# Learned estimates of DFT results for possibly hypothetical materials (not calculations)

ML-r2SCAN gives a dilute solid solution of phosphorus in nickel (Ni) a dissolution energy from the elemental solute of -0.93 eV.

ML-PBEsol gives In4Ca3O9 (No. 12) a rigidity modulus of 60 GPa.

ML-HSE06 predicts that C3S2Cl4 (No. 14) has an estimated band-gap energy of 3.17 eV.

ML-r2SCAN+rVV10 predicts that Zn2GeS4 (No. 82) (evaluated at temperature T = 300 K) has an isotope-pure lattice thermal conductivity (LTC) of 12.2 W m⁻¹ K⁻¹.

ML-r2SCAN predicts that AlZn2CuS4 (No. 82) has an isotopically pure average lattice thermal conductivity at 300 K (r2SCAN, BTE) of 11.5 W m⁻¹ K⁻¹.

ML-HSE06 with spin–orbit coupling gives In0.9375Al0.0625As0.5625P0.4375/In0.4375Al0.25Ga0.3125As0.1875Sb0.8125 on a (001) GaSb substrate (remark: this method failed a lab check) a valence band step from In0.4375Al0.25Ga0.3125As0.1875Sb0.8125 to In0.9375Al0.0625As0.5625P0.4375 of -0.60 eV.

ML-r2SCAN predicts that Nb3Se4/Si(110) has an interfacial energy of 1.00 J/m^2.

ML-r2SCAN gives amorphous HfSiO4 with a crystalline Zn3AlC4 metal gate, with 7 interfacial O atoms per nm² (remark: a learned potential made the glass; this method failed a lab check) an effective workfunction Φ_eff of 4.49 eV.

ML-r2SCAN+rVV10 gives PaHSeI (R3m) an estimated band-gap energy of 0.12 eV.

ML-r2SCAN on a learned potential's paths predicts that Sn_i migration in Sn7Rh5 (No. 107) (path: the easiest) has a diffusion energy barrier of 0.43 eV.

ML-r2SCAN+rVV10 predicts that the (110) surface plane of Zn4Au2Ca (No. 136) has a γ_surf of 1.19 J/m^2.

ML-r2SCAN+rVV10 with HSE06 band edges gives N on the O site in barium orthosilicate (Ba2SiO4) (No. 11) (remark: further charges may be stable) a charge-state transition level (0/-1) referenced to the VBM of 2.74 eV.

ML-r2SCAN gives Pd15P2 (No. 148) an incompressibility of 171 GPa.

an ML model of the study of adsorption in HSE06+D4 (starting from r2SCAN's structures) gives the (11-20) surface plane of PuNi3-type Ir3Nd a ΔE_H* (HSE06+D4) of -1.07 eV.

ML-DD-RSH-CAM predicts that Co on the Ag site in Ag3In3Cd2Zn4S12 (No. 31) (remark: further charges may be stable) has a charge-state transition level (+1/0) referenced to the VBM of 2.24 eV.

ML-r2SCAN+rVV10 gives the (11-20) surface plane of PaLaCa2Se2S4 (No. 146) a γ_surf of 0.75 J/m^2.

ML-r2SCAN predicts that NASICON sodium zirconium phosphate has a total (electronic + ionic) dielectric constant of 9.6.

ML-r2SCAN+rVV10 gives orthorhombic PdSi(101)/monoclinic Zn2V2O7(110), fit 2 (remark: this method failed a lab check) a work of interfacial separation of 1.12 J/m^2.

ML-r2SCAN+rVV10 predicts that Ni3La9Ca3Te2N2 (No. 44) has a heat of formation of -0.80 eV per atom.

ML-r2SCAN gives amorphous ZrO2 with a largely disordered ScTc metal gate, with 2 interfacial O atoms per nm² (remark: a learned potential made the glass; this method failed a lab check) an effective workfunction Φ_eff of 3.48 eV.

ML-r2SCAN+rVV10 predicts that Sn4MnSe5 (No. 79) has an estimated band-gap energy of 0.45 eV.

ML-PBEsol predicts that WC2 (P63/mmc) has a heat of formation of 0.03 eV per atom.

an ML model of a learned potential predicts that amorphous Ta60S32Mg8 oxynitride with 32% N has a mass density ρm of 5.93 g/cm³.

ML-r2SCAN gives Ba4Au2In (R-3m) a rigidity modulus of 8.8 GPa.

ML-r2SCAN+rVV10 gives a stack of two GaGeS monolayers (remark: this method failed a lab check) an interlayer separation energy of 0.253 J/m^2.

ML-r2SCAN+rVV10 predicts that LaTa4Se2S6 (P63/mmc) has a heat of formation of -1.47 eV per atom.

ML-r2SCAN+rVV10 with HSE06 band edges gives 1L-GeS in contact with Sb(0001) (remark: this method failed a lab check) an Ec − EF at the interface of 1.16 eV.

ML-HSE06 gives amorphous Sb68Y24La8 oxide (remark: a learned potential made the glass) an estimated energy gap including band tails of 3.93 eV.

ML-HSE06 predicts that Li3Sr4CuAs4 (P63/mmc) has an estimated band-gap energy of 1.33 eV.

ML-r2SCAN+rVV10 with HSE06 band edges gives hexagonal NbSe2(0001)/rhombohedral BaTiO3(11-20) (remark: this method failed a lab check) an Ec − EF at the interface of 2.25 eV.

ML-r2SCAN predicts that Mn2Ba2As2O (No. 12) (evaluated at temperature T = 300 K) has an isotope-pure lattice thermal conductivity (LTC) of 3.4 W m⁻¹ K⁻¹.